Machine-learning estimates, not calculations

{"formula": "wurtzite ZnO", "case": "substitutional P on the O site next to substitutional P on the O site", "xc": "estimated HSE06", "E_b for neutral pair from neutral constituents (energy cost of separating the pair) [eV]": 1.67}
{"formula": "rock-salt MgO", "case": "substitutional B on the Mg site next to a native O interstitial", "xc": "surrogate HSE06", "E_b for (B(Mg)–O(i))^-1 from B(Mg)^+1 + O(i)^-2 (energy cost of separating the pair) [eV]": 3.14}
{"formula": "hexagonal La2O3", "sg": "P-3m1", "case": "S on O's site next to interstitial K", "xc": "surrogate HSE06", "E_b for (S(O)–K(i))^+5 from S(O)^+4 + K(i)^+1 (energy cost of separating the pair) [eV]": -0.25}
{"formula": "diamond cubic Si", "case": "substitutional Mg atom next to an O interstitial", "xc": "surrogate HSE06", "E_b for (Mg(Si)–O(i))^0 from Mg(Si)^0 + O(i)^0 (energy cost of separating the pair) [eV]": 1.26}
{"formula": "h-BN", "sg": "P63/mmc", "case": "N on B's site next to interstitial F", "xc": "ML-estimated HSE06", "E_b for (N(B)–F(i))^0 from N(B)^+1 + F(i)^-1 (energy cost of separating the pair) [eV]": 2.94}
{"formula": "wurtzite GaN", "sg": "P6_3mc", "case": "substitutional C on the Ga site next to substitutional Na on the Ga site", "xc": "ML-estimated HSE06", "E_b for Fermi energy at the valence band edge (energy cost of separating the pair) [eV]": 1.49}
{"formula": "zinc-blende ZnS", "sg": "F-43m", "case": "O on S's site next to a vacancy of S", "xc": "surrogate HSE06", "E_b for neutral pair from neutral constituents (energy cost of separating the pair) [eV]": 0.3}
{"formula": "Cu2O", "sg": "Pn-3m", "case": "Ta on Cu's site next to interstitial Fe", "xc": "ML-HSE06", "E_b for neutral pair from neutral constituents (energy cost of separating the pair) [eV]": -0.01}
{"formula": "α-Al2O3", "sg": "R-3c", "case": "Ge on Al's site next to interstitial Cu", "xc": "surrogate HSE06", "E_b for (Ge(Al)–Cu(i))^+4 from Ge(Al)^+1 + Cu(i)^+3 (energy cost of separating the pair) [eV]": -1.41}
{"formula": "rhombohedral LaAlO3", "sg": "R-3c", "case": "Sn on Al's site next to Y on La's site", "xc": "ML-estimated HSE06", "E_b for Fermi energy at mid-gap (energy cost of separating the pair) [eV]": 0.06}
{"formula": "α-quartz GeO2", "sg": "P3_121", "case": "substitutional S on the O site next to substitutional W on the Ge site", "xc": "ML-HSE06", "E_b for Fermi energy at the conduction band edge (energy cost of separating the pair) [eV]": 0.47}
{"formula": "monoclinic ZrO2", "sg": "P21/c", "case": "Mg on Zr's site next to interstitial Li", "xc": "ML-estimated HSE06", "E_b for Fermi energy at mid-gap (energy cost of separating the pair) [eV]": 1.08}
{"formula": "monoclinic Ga2O3", "case": "substitutional Cd on the Ga site next to substitutional Li on the Ga site", "xc": "surrogate HSE06", "E_b for (Cd(Ga)–Li(Ga))^-3 from Cd(Ga)^-1 + Li(Ga)^-2 (energy cost of separating the pair) [eV]": -0.78}
{"formula": "anatase TiO2", "sg": "I41/amd", "case": "Si on Ti's site next to interstitial Cu", "xc": "estimated HSE06", "E_b for (Si(Ti)–Cu(i))^+3 from Si(Ti)^+1 + Cu(i)^+2 (energy cost of separating the pair) [eV]": 0.34}
{"formula": "tetragonal TiSrO3", "case": "substitutional W on the Sr site next to a native Ti interstitial", "xc": "surrogate HSE06", "E_b for (W(Sr)–Ti(i))^+2 from W(Sr)^0 + Ti(i)^+2 (energy cost of separating the pair) [eV]": 1.65}
{"formula": "cubic GaAs", "case": "substitutional P on the Ga site next to a K interstitial", "xc": "ML-estimated HSE06", "E_b for (P(Ga)–K(i))^+3 from P(Ga)^+2 + K(i)^+1 (energy cost of separating the pair) [eV]": -0.63}
{"formula": "wurtzite AlN", "sg": "P6_3mc", "case": "substitutional Hf on the Al site next to substitutional Mn on the Al site", "xc": "ML-estimated HSE06", "E_b for (Hf(Al)–Mn(Al))^+3 from Hf(Al)^+1 + Mn(Al)^+2 (energy cost of separating the pair) [eV]": -1.06}
{"formula": "sinoite (Si2N2O)", "case": "substitutional P on the N site next to substitutional Sn on the Si site", "xc": "ML-HSE06", "E_b for (P(N)–Sn(Si))^+2 from P(N)^+2 + Sn(Si)^0 (energy cost of separating the pair) [eV]": 1.02}
{"formula": "zinc-blende InP", "sg": "F-43m", "case": "substitutional Ga on the P site next to substitutional Mg on the In site", "xc": "ML-estimated HSE06", "E_b for (Ga(P)–Mg(In))^+3 from Ga(P)^+4 + Mg(In)^-1 (energy cost of separating the pair) [eV]": 1.7}
{"formula": "zinc-blende SiGe", "sg": "F-43m", "case": "interstitial F next to interstitial O, an ordered alloy", "xc": "estimated HSE06", "E_b for neutral pair from neutral constituents (energy cost of separating the pair) [eV]": 0.48}
{"formula": "cubic diamond (C)", "case": "substitutional Sb atom next to a Fe interstitial", "xc": "estimated HSE06", "E_b for (Sb(C)–Fe(i))^+3 from Sb(C)^+1 + Fe(i)^+2 (energy cost of separating the pair) [eV]": -1.41}
{"formula": "zinc-blende AlAs", "case": "substitutional B on the Al site next to substitutional Sn on the Al site", "xc": "ML-predicted HSE06", "E_b for Fermi energy at mid-gap (energy cost of separating the pair) [eV]": 0.07}
{"formula": "bixbyite In2O3", "sg": "Ia-3", "case": "Zr on In's site next to interstitial Mn", "xc": "ML-predicted HSE06", "E_b for (Zr(In)–Mn(i))^+4 from Zr(In)^+1 + Mn(i)^+3 (energy cost of separating the pair) [eV]": -1.06}
{"formula": "4H-SiC", "sg": "P6_3mc", "case": "Fe interstitial next to a H interstitial", "xc": "ML-estimated HSE06", "E_b for (Fe(i)–H(i))^-1 from Fe(i)^0 + H(i)^-1 (energy cost of separating the pair) [eV]": 0.48}